Estimated by a model fitted to DFT

{"compound": "Al2O3", "space_group": "R-3c", "system": "As_i, q = +1, corundum", "method": "ML-r2SCAN", "kinetic barrier to long-range diffusion [eV]": 2.19}
{"compound": "BN", "space_group": "F-43m", "system": "Ca in interstitial configuration [+2], zinc-blende", "method": "surrogate r2SCAN", "migration enthalpy [eV]": 1.96}